Estimated by a model fitted to DFT

K2PtS2(001) [Immm] on KI(110) [Fm-3m] by ML-r2SCAN+rVV10 => ideal work of separation (W_sep) 0.4 J m-2
IrGe4(10-11) [P3_121] on Cu3AsS4(110) [Pmn2_1] by ML-r2SCAN+rVV10 (remark: this method failed a lab check: work of separation) => ideal work of separation (W_sep) 0.98 J m-2
Co(10-11) [P6_3/mmc] on ThGe(100) [Fm-3m] by ML-r2SCAN+rVV10 => ideal work of separation (W_sep) 3.09 J m-2
Cu2GeTe3(010) [Imm2] on Li2Se(111) [Fm-3m] by ML-r2SCAN+rVV10 (remark: this method failed a lab check: work of separation) => ideal work of separation (W_sep) 0.28 J m-2